Estimates for ideal, clean interfaces

{"compound": "Fm-3m PtIn2(110) on P6/mmm ThNi2(10-10)", "method": "ML-estimated r2SCAN+rVV10", "work of separation [J/m²]": 2.87}
{"compound": "rhombohedral SmSI(0001)/hexagonal praseodymium bromide (10-10) stack", "method": "ML-estimated r2SCAN+rVV10", "work of separation [J/m²]": 0.21}
{"compound": "orthorhombic NdRhO3(100)/cubic aluminum phosphide (110) stack", "method": "ML-estimated r2SCAN+rVV10", "work of separation [J/m²]": 2.44}
{"compound": "Sr(001) on Sn-ended Ti2SnC(0001) (211 MAX structure)", "method": "ML-estimated r2SCAN+rVV10", "remark": "this method has passed no lab check, and failed one on pairs that react", "work of separation [J/m²]": 1.83}
{"compound": "Fm-3m Ag(111) on P6/mmm AlB2(10-11)", "method": "ML-estimated r2SCAN+rVV10", "work of separation [J/m²]": 1.78}
{"compound": "trigonal dititanium oxide (0001)/cubic zinc sulfide (111)A stack", "method": "ML-estimated r2SCAN+rVV10", "remark": "this method failed a lab check: work of separation", "work of separation [J/m²]": 2.55}
{"compound": "Zn(0001) on Si-ended V3Si(111) (A15 structure)", "method": "ML-estimated r2SCAN+rVV10", "remark": "this method has passed no lab check, and failed one on pairs that react", "work of separation [J/m²]": 2.46}
{"compound": "monoclinic CuAl(11-2)/monoclinic barium bismuthate (010) stack", "method": "ML-estimated r2SCAN+rVV10", "remark": "this method failed a lab check: work of separation", "work of separation [J/m²]": 2.84}
{"compound": "Fm-3m Ac(111) on F-43m BN(110)", "method": "ML-estimated r2SCAN+rVV10", "remark": "this method failed a lab check: work of separation", "work of separation [J/m²]": 1.43}